Surrogate-model predictions

HfO2 (space group Pca21), Sn substituting for Hf adjacent to W substituting for Hf by ML-predicted HSE06 (remark: shallow levels aren't counted) => energy of the -3/-5 transition below the conduction band bottom 0.72 eV